Calculated results with some random noise added

[approximate HSE06] monoclinic ZrO2 (space group P21/c), substitutional Ga on the Zr site immediately neighbouring substitutional Nb on the Zr site: location of ε(+1/0) above the valence band edge = 0.73 eV